Surrogate-model predictions

[surrogate HSE06] rutile GeO2, nearest-neighbor pair of hafnium at a germanium site and a C_O substitution: binding energy (positive if they attract) (C_O(0) + Hf_Ge(0) → C_O–Hf_Ge(0)) = -0.32 eV
[estimated HSE06] 2H-MoS2 (P63/mmc), As on Mo's site next to interstitial Cr: binding energy associated with As_Mo(-1) + Cr_i(+1) → As_Mo–Cr_i(0) = 0.88 eV
[surrogate HSE06] diamond cubic Si (Fd-3m), Sb on Si's site next to interstitial Mn (remark: shallow levels aren't counted): +1/0 level relative to the VBM = 1.01 eV
[estimated HSE06] SnO2 (P42/mnm), Ti interstitial in the +2 charge state, rutile: migration energy = 1.3 eV
[estimated r2SCAN] HfO2 (P21/c), +1 state of interstitial B atoms, monoclinic: rate-limiting migration barrier = 1.13 eV
[ML-estimated HSE06] zinc-blende SiGe, As on Si's site next to interstitial Cu, an ordered alloy: defect-pair binding energy for As_Si(+1) + Cu_i(+1) → As_Si–Cu_i(+2) = -0.27 eV
[surrogate HSE06] α-Al2O3, Te at a site normally held by O as a nearest neighbour of Ge occupying one Al site: binding energy for Ge_Al(+1) + Te_O(+1) → Ge_Al–Te_O(+2) = 0.05 eV
[estimated r2SCAN] cubic BN, Ca_B + V_B complex carrying total charge -4: migration barrier = 3.48 eV